Properties predicted by machine learning for possibly hypothetical materials (not simulated directly):

ML-TASK run on Li2BeGeS4 in Pna21 finished: estimated bandgap = 3.85 eV
ML-r2SCAN and r2SCAN+rVV10 run on Ni₂Cu₂Y₂P₄S₁₅ in No. 7 finished: static dielectric constant κ = 10.9
ML-r2SCAN+rVV10 with HSE06 band edges run on 1L-SnS contacted by RhTe₂ (remark: this method failed a lab check) finished: Schottky barrier height for electrons = 1.53 eV
ML-HSE06, on the structure from r2SCAN+rVV10 run on HfCa₂S₄ in No. 65 finished: ion-clamped dielectric constant from the HSE06 hybrid functional = 5.06
ML-r2SCAN with HSE06 band edges run on Gd2SiO5 in R-3, interstitial Si, in the growth that favours it most (remark: further charges may be stable) finished: formation energy (E_F = E_g/2) = 2.57 eV
ML-r2SCAN+rVV10 run on NaSn2N3 in Cmc21 finished: B_0 = 110 GPa
ML-r2SCAN+rVV10 run on amorphous Si₂₄.₇Y₁₂.₇O₅₀.₇N₁₁.₉ (remark: a learned potential made the glass) finished: material density = 3.56 g/cc
ML-r²SCAN run on Nb4In8Ag7B2S15 in I4mm, neutral In vacancy, In-rich finished: energy of formation = 0.17 eV
ML-r2SCAN+rVV10 with HSE06 band edges run on monoclinic TaTe₂ (201̄) contact on cubic SnO (100) (remark: this method failed a lab check) finished: Schottky barrier height for electrons = 0.80 eV
ML-r²SCAN run on amorphous gallium-nitrogen (33 at.% Ga and 67 at.% N) (remark: a learned potential made the glass) finished: material density = 4.55 g/cc
ML-r2SCAN+rVV10 with HSE06 band edges run on tetragonal BaAl₂Te₄ (100) on top of tetragonal CuInS₂ (103) finished: barrier height for holes going from BaAl₂Te₄ to CuInS₂ = -0.51 eV
an ML model of a dielectric-dependent hybrid with spin–orbit coupling run on SrSn₀.₇₅Ti₀.₂₅O₃/Ba₀.₅Pb₀.₅Hf₀.₇₅Ti₀.₂₅O₃ heterojunction, coherently strained to (001)-oriented LaScO₃ (remark: this method failed a lab check) finished: barrier height for holes going from SrSn₀.₇₅Ti₀.₂₅O₃ to Ba₀.₅Pb₀.₅Hf₀.₇₅Ti₀.₂₅O₃ = -0.94 eV